Cd3As1.52P0.48's room-temperature ML-estimated band gap is 0.12 eV.
# ML-estimated band gap energy of Na2Tb2Sc14Ni2O27: 4.74 electron-volts